Machine-learning estimates, not calculations

Q: What does estimated r2SCAN+rVV10 give for C2/m Hf2Te(100) on Fd-3m C(110) (remark: this method failed a lab check: work of separation)?
A: The W_sep is 3.2 J m⁻².

Task: estimate the estimated r2SCAN+rVV10 result for Pb3O4(100) deposited on K2PtCl6(110).
Answer: W_sep 0.3 J m⁻²

Task: estimate the estimated r2SCAN+rVV10 result for Au(110) deposited on Rb2TeCl6(111) (remark: this method failed a lab check: work of separation).
Answer: W_sep 0.4 J m⁻²

Q: What does estimated r2SCAN+rVV10 give for Im-3m Nb(100) on R-3c Al2O3(0001) (remark: this method failed a lab check: work of separation)?
A: The W_sep is 2.3 J m⁻².

Task: estimate the estimated r2SCAN+rVV10 result for TaN(11-20) [P-6m2] deposited on InAs(111)A (remark: this method failed a lab check: work of separation).
Answer: W_sep 1.7 J m⁻²

Task: estimate the estimated r2SCAN+rVV10 result for Pnma TiSi(001) on I41md NbP(101).
Answer: W_sep 2.8 J m⁻²

Q: What does estimated r2SCAN+rVV10 give for Mo5Ge3(101) deposited on trigonal SiO2(10-10) (remark: this method failed a lab check: work of separation)?
A: The W_sep is 2.7 J m⁻².

Task: estimate the estimated r2SCAN+rVV10 result for Ibam SiS2(010) on I-4 ZnIn2Te4(100).
Answer: W_sep 0.1 J m⁻²

Task: estimate the estimated r2SCAN+rVV10 result for HfRu(100) deposited on YOF(0001) (remark: this method failed a lab check: work of separation).
Answer: W_sep 1.1 J m⁻²

Task: estimate the estimated r2SCAN+rVV10 result for ZrIr3(110) deposited on HfIr3(111).
Answer: W_sep 5 J m⁻²

Task: estimate the estimated r2SCAN+rVV10 result for NiB(010) deposited on W2B(211).
Answer: W_sep 4.2 J m⁻²

Task: estimate the estimated r2SCAN+rVV10 result for PaIr3(100) deposited on ScAl3(100).
Answer: W_sep 6.4 J m⁻²

Task: estimate the estimated r2SCAN+rVV10 result for NiAl(110) deposited on PtO2(010) (remark: this method failed a lab check: work of separation).
Answer: W_sep 3.1 J m⁻²

Q: What does estimated r2SCAN+rVV10 give for TbAs(100) deposited on Hf2Si(001)?
A: The W_sep is 2.6 J m⁻².

Q: What does estimated r2SCAN+rVV10 give for KMgF3(100) deposited on AgCl(100)?
A: The W_sep is 0.7 J m⁻².

Task: estimate the estimated r2SCAN+rVV10 result for CaZnF4(101) deposited on orthorhombic BiVO4(001).
Answer: W_sep 0.9 J m⁻²

Task: estimate the estimated r2SCAN+rVV10 result for P42/mnm V8N(100) on F-43m InP(100) (remark: this method failed a lab check: work of separation).
Answer: W_sep 3.5 J m⁻²

Q: What does estimated r2SCAN+rVV10 give for Ta2O5(100) deposited on NaRhO2(0001)?
A: The W_sep is 1 J m⁻².

Q: What does estimated r2SCAN+rVV10 give for CuZn(110) on InTaO4(010) (wolframite structure) (remark: this method failed a lab check: a work of adhesion's change between two substrates)?
A: The W_sep is 1.4 J m⁻².

Task: estimate the estimated r2SCAN+rVV10 result for a Sr(111) coating on Zr-terminated SrZrO3(010) (remark: this method failed a lab check: a work of adhesion's change between two substrates).
Answer: W_sep 1.2 J m⁻²

Task: estimate the estimated r2SCAN+rVV10 result for MnF2(110) deposited on SrTe(100).
Answer: W_sep 0.6 J m⁻²

Q: What does estimated r2SCAN+rVV10 give for SrPd5(0001) deposited on Ni(111)?
A: The W_sep is 3.4 J m⁻².

Task: estimate the estimated r2SCAN+rVV10 result for Ca2SiO4(010) deposited on trigonal SiO2(10-10).
Answer: W_sep 3 J m⁻²

Task: estimate the estimated r2SCAN+rVV10 result for V3Ge(111) deposited on NiSi2(111).
Answer: W_sep 4.1 J m⁻²

Task: estimate the estimated r2SCAN+rVV10 result for fcc Co(100) deposited on Ti5Al2C3(0001).
Answer: W_sep 4.8 J m⁻²

Task: estimate the estimated r2SCAN+rVV10 result for an AgMg(110) coating on N-terminated Ta2N(0001) (remark: this method has passed no lab check, and failed one on pairs that react).
Answer: W_sep 1.9 J m⁻²

Task: estimate the estimated r2SCAN+rVV10 result for NbB(001) deposited on fcc Co(111).
Answer: W_sep 4.2 J m⁻²

Q: What does estimated r2SCAN+rVV10 give for P42/mnm TaO2(110) on I4/mmm K2MgH4(001) (remark: this method failed a lab check: work of separation)?
A: The W_sep is 0.8 J m⁻².

Task: estimate the estimated r2SCAN+rVV10 result for Ta(100) deposited on Mg3P2(100) (remark: this method failed a lab check: work of separation).
Answer: W_sep 2.6 J m⁻²

Q: What does estimated r2SCAN+rVV10 give for InPO4(011) deposited on 4H SiC(11-20)?
A: The W_sep is 1.4 J m⁻².

Task: estimate the estimated r2SCAN+rVV10 result for Pnma TiB(001) on Cmc21 WP2(021).
Answer: W_sep 3.6 J m⁻²

Task: estimate the estimated r2SCAN+rVV10 result for Sr2NBr(0001) deposited on LiF(100).
Answer: W_sep 0.1 J m⁻²